# Values estimated by a neural network for real and hypothetical materials

[ML-r2SCAN+U] Ce4IrBr5 (space group C2/m): plasma energy ħω_p = 0.73 eV
[ML-r2SCAN+rVV10 with HSE06 band edges] I-43d Bi4Ge3O12(100) on Pm-3m KMgF3(100): valence band lineup (Bi4Ge3O12 measured from KMgF3) = 2.01 eV